Estimates for ideal, clean interfaces

litharge-structured PbO(001)/Sr(111) interface
functional: ML-predicted r2SCAN+rVV10
remark: this method failed a lab check: a work of adhesion's change between two substrates
work of separation: 0.4 J m-2

SrCaSn(001) on top of NaMgAs(001)
functional: ML-predicted r2SCAN+rVV10
work of separation: 0.6 J m-2

P6422 TaSi2(10-11) on F-43m InSb(110)
functional: ML-predicted r2SCAN+rVV10
remark: this method failed a lab check: work of separation
work of separation: 1.4 J m-2

Pt$_3$Si(110) on top of Mo$_2$C(010)
functional: ML-predicted r2SCAN+rVV10
work of separation: 4.3 J m-2

CoSi(110) on top of HoHg(110)
functional: ML-predicted r2SCAN+rVV10
work of separation: 2.7 J m-2

Cu$_2$CdSnTe$_4$(101) on top of MgCl$_2$(0001)
functional: ML-predicted r2SCAN+rVV10
work of separation: 0.1 J m-2

ThN(100) on top of hexagonal C(0001)
functional: ML-predicted r2SCAN+rVV10
work of separation: 1.2 J m-2

Im-3m Fe(111) on I4/mcm CuAl2(110)
functional: ML-predicted r2SCAN+rVV10
work of separation: 3.7 J m-2

YIr$_2$(100) on top of FeRh(110)
functional: ML-predicted r2SCAN+rVV10
work of separation: 3.9 J m-2

Nb$_5$Si$_3$(110) on top of Ta$_2$N(10$\bar{1}$0)
functional: ML-predicted r2SCAN+rVV10
work of separation: 5 J m-2

Ag$_2$F(10$\bar{1}$0) on top of MoSi$_2$(001)
functional: ML-predicted r2SCAN+rVV10
work of separation: 2.3 J m-2

Ti$_3$SiC$_2$(0001) on top of Ti$_8$C$_5$(0001)
functional: ML-predicted r2SCAN+rVV10
work of separation: 5.5 J m-2

I4/mmm Pt2Si(101) on Fd-3m HfMo2(111)
functional: ML-predicted r2SCAN+rVV10
work of separation: 4.2 J m-2

P6/mmm HfB2(0001) on I41/amd TaBO4(100)
functional: ML-predicted r2SCAN+rVV10
remark: this method failed a lab check: work of separation
work of separation: 3.1 J m-2

ZrTe(11$\bar{2}$0) on top of TiIr$_3$(100)
functional: ML-predicted r2SCAN+rVV10
work of separation: 3.4 J m-2

Zn(0001) on Al-ended Nb2AlC(0001) (211 MAX structure)
functional: ML-predicted r2SCAN+rVV10
remark: this method has passed no lab check, and failed one on pairs that react
work of separation: 1.8 J m-2

Ru$_4$Si$_3$(001) on top of RbTmO$_2$(10$\bar{1}$1)
functional: ML-predicted r2SCAN+rVV10
remark: this method failed a lab check: work of separation
work of separation: 0.8 J m-2

Ru(0001) on top of FePt(001)
functional: ML-predicted r2SCAN+rVV10
work of separation: 5.2 J m-2

YH$_2$(110) on top of rock-salt NbN(100)
functional: ML-predicted r2SCAN+rVV10
work of separation: 1.9 J m-2

Mg$_3$Sb$_2$(01$\bar{1}$1) on top of InSe(0001) [P6$_3$/mmc]
functional: ML-predicted r2SCAN+rVV10
work of separation: 0.1 J m-2

Fm-3m NdSe(100) on P-31m BaSb2O6(11-20)
functional: ML-predicted r2SCAN+rVV10
remark: this method failed a lab check: work of separation
work of separation: 2.5 J m-2

VTc(100) on top of AgInSe$_2$(110)
functional: ML-predicted r2SCAN+rVV10
remark: this method failed a lab check: work of separation
work of separation: 2.7 J m-2

Co$_2$AlSi$_2$(01$\bar{1}$1) on top of BaB$_2$Se$_6$(001)
functional: ML-predicted r2SCAN+rVV10
remark: this method failed a lab check: work of separation
work of separation: 0.7 J m-2

SrPd$_5$(11$\bar{2}$1) on top of MoC(11$\bar{2}$0)
functional: ML-predicted r2SCAN+rVV10
work of separation: 3.6 J m-2